Estimates, from a fitted model

# ML-estimated band gap [electron-volts]
Mg0.05Sc0.95N | 1.32
FeSb2Te0.4S3.6 | 0.76
K2Ba3(P2O7)2 | 6.56
Sr2CaN2 | 1.82
Sr2NaMnTe6 | 0.43
Dy2Mg4NiI2O7 | 3.13
CeZr2O6 | 3.34
ScBr3 | 3.95